Predictions of a model fitted to DFT for real and hypothetical materials (not calculations):

When amorphous SiO2/HfO2 with a mixed-oxide dipole layer (50% Na, 50% W) is calculated with ML-r²SCAN (remark: a learned potential made the glass; this method failed a lab check; the HfO2 is largely crystalline), the threshold shift is -1.008 V.

We ran ML-r²SCAN on amorphous SiO2/HfO2 with a mixed-oxide dipole layer (50% Po, 50% Sr) (remark: a learned potential made the glass; this method failed a lab check; the HfO2 is largely crystalline) and found that its threshold shift is -1.093 V.

When amorphous SiO2/HfO2 with a mixed-oxide dipole layer (50% Ho, 50% Sc) is calculated with ML-r²SCAN (remark: a learned potential made the glass; this method failed a lab check; the HfO2 is largely crystalline), the threshold shift is -0.247 V.

When amorphous SiO2/HfO2 with an oxide layer of 75% Tl and 25% Al is calculated with ML-r²SCAN (remark: a learned potential made the glass; this method failed a lab check; the HfO2 is largely crystalline), the threshold shift is -1.035 V.

We ran ML-r²SCAN on amorphous SiO2/HfO2 with a mixed-oxide dipole layer (75% Nb, 25% Ge) (remark: a learned potential made the glass; this method failed a lab check; the HfO2 is largely crystalline) and found that its threshold shift is -0.188 V.

When amorphous SiO2/HfO2 with a mixed-oxide dipole layer (75% Al, 25% C) is calculated with ML-r²SCAN (remark: a learned potential made the glass; this method failed a lab check; the HfO2 is largely crystalline), the threshold shift is 0.085 V.

When amorphous SiO2/HfO2 with an oxide layer of 75% Ba and 25% Cs is calculated with ML-r²SCAN (remark: a learned potential made the glass; this method failed a lab check; the HfO2 is largely crystalline), the threshold shift is -1.566 V.

When amorphous SiO2/HfO2 with a mixed-oxide dipole layer (75% W, 25% Sc) is calculated with ML-r²SCAN (remark: a learned potential made the glass; this method failed a lab check; the HfO2 is largely crystalline), the threshold shift is -0.156 V.

When amorphous SiO2/HfO2 with a mixed-oxide dipole layer (50% Ta, 50% V) is calculated with ML-r²SCAN (remark: a learned potential made the glass; this method failed a lab check; the HfO2 is largely crystalline), the threshold shift is -0.288 V.

When amorphous SiO2/HfO2 with an oxide layer of 50% Bi and 50% Sc is calculated with ML-r²SCAN (remark: a learned potential made the glass; this method failed a lab check; the HfO2 is largely crystalline), the threshold shift is -0.457 V.

When amorphous SiO2/HfO2 with a mixed-oxide dipole layer (75% Ba, 25% Ga) is calculated with ML-r²SCAN (remark: a learned potential made the glass; this method failed a lab check; the HfO2 is largely crystalline), the threshold shift is -1.064 V.

We ran ML-r²SCAN on amorphous SiO2/HfO2 with a mixed-oxide dipole layer (75% Be, 25% Ta) (remark: a learned potential made the glass; this method failed a lab check; the HfO2 is largely crystalline) and found that its threshold shift is 0.103 V.

We ran ML-r²SCAN on the amorphous SiO2/HfO2 interface with 10.9×10¹⁴ cations per cm² (50% Be, 50% Mg) added as an oxide layer (remark: a learned potential made the glass; this method failed a lab check; the HfO2 is largely crystalline) and found that its threshold shift is -0.148 V.

When the amorphous SiO2/HfO2 interface with 10.9×10¹⁴ yttrium atoms per cm² added as an oxide layer is calculated with ML-r²SCAN (remark: a learned potential made the glass; this method failed a lab check; the HfO2 is largely crystalline), the threshold shift is -0.389 V.

When amorphous SiO2/HfO2 with a mixed-oxide dipole layer (75% Ra, 25% Pb) is calculated with ML-r²SCAN (remark: a learned potential made the glass; this method failed a lab check; the HfO2 is largely crystalline), the threshold shift is -1.256 V.

We ran ML-r²SCAN on amorphous SiO2/HfO2 with a mixed-oxide dipole layer (75% Ra, 25% Nb) (remark: a learned potential made the glass; this method failed a lab check; the HfO2 is largely crystalline) and found that its threshold shift is -0.990 V.

We ran ML-r²SCAN on amorphous SiO2/HfO2 with a mixed-oxide dipole layer (75% Tm, 25% Ti) (remark: a learned potential made the glass; this method failed a lab check; the HfO2 is largely crystalline) and found that its threshold shift is -0.160 V.

When amorphous SiO2/HfO2 with a mixed-oxide dipole layer (75% Be, 25% B) is calculated with ML-r²SCAN (remark: a learned potential made the glass; this method failed a lab check; the HfO2 is largely crystalline), the threshold shift is 0.077 V.

We ran ML-r²SCAN on the amorphous SiO2/HfO2 interface with 10.9×10¹⁴ terbium atoms per cm² added as an oxide layer (remark: a learned potential made the glass; this method failed a lab check; the HfO2 is largely crystalline) and found that its threshold shift is -0.410 V.

We ran ML-r²SCAN on amorphous SiO2/HfO2 with a mixed-oxide dipole layer (75% Li, 25% Cs) (remark: a learned potential made the glass; this method failed a lab check; the HfO2 is largely crystalline) and found that its threshold shift is -1.398 V.

We ran ML-r²SCAN on amorphous SiO2/HfO2 with a mixed-oxide dipole layer (50% Ce, 50% V) (remark: a learned potential made the glass; this method failed a lab check; the HfO2 is largely crystalline) and found that its threshold shift is -0.439 V.

We ran ML-r²SCAN on amorphous SiO2/HfO2 with an oxide layer of 75% Mo and 25% Po (remark: a learned potential made the glass; this method failed a lab check; the HfO2 is largely crystalline) and found that its threshold shift is -0.629 V.

We ran ML-r²SCAN on amorphous SiO2/HfO2 with a mixed-oxide dipole layer (75% Bi, 25% C) (remark: a learned potential made the glass; this method failed a lab check; the HfO2 is largely crystalline) and found that its threshold shift is -0.735 V.

When amorphous SiO2/HfO2 with a mixed-oxide dipole layer (75% Pm, 25% Ta) is calculated with ML-r²SCAN (remark: a learned potential made the glass; this method failed a lab check; the HfO2 is largely crystalline), the threshold shift is -0.401 V.

We ran ML-r²SCAN on amorphous SiO2/HfO2 with a mixed-oxide dipole layer (75% La, 25% Rb) (remark: a learned potential made the glass; this method failed a lab check; the HfO2 is largely crystalline) and found that its threshold shift is -1.021 V.

We ran ML-r²SCAN on amorphous SiO2/HfO2 with an oxide layer of 75% Ga and 25% La (remark: a learned potential made the glass; this method failed a lab check; the HfO2 is largely crystalline) and found that its threshold shift is -0.154 V.

When amorphous SiO2/HfO2 with a mixed-oxide dipole layer (75% Ac, 25% Nb) is calculated with ML-r²SCAN (remark: a learned potential made the glass; this method failed a lab check; the HfO2 is largely crystalline), the threshold shift is -0.502 V.

We ran ML-r²SCAN on an amorphous SiO2/HfO2 gate stack with VO_x dipole layer (remark: a learned potential made the glass; this method failed a lab check; the HfO2 is largely crystalline) and found that its threshold shift is -0.233 V.

When amorphous SiO2/HfO2 with a mixed-oxide dipole layer (75% Tb, 25% Nb) is calculated with ML-r²SCAN (remark: a learned potential made the glass; this method failed a lab check; the HfO2 is largely crystalline), the threshold shift is -0.285 V.

When amorphous SiO2/HfO2 with a mixed-oxide dipole layer (75% Li, 25% Ge) is calculated with ML-r²SCAN (remark: a learned potential made the glass; this method failed a lab check; the HfO2 is largely crystalline), the threshold shift is -0.713 V.

We ran ML-r²SCAN on amorphous SiO2/HfO2 with a mixed-oxide dipole layer (50% Al, 50% Tc) (remark: a learned potential made the glass; this method failed a lab check; the HfO2 is largely crystalline) and found that its threshold shift is -0.043 V.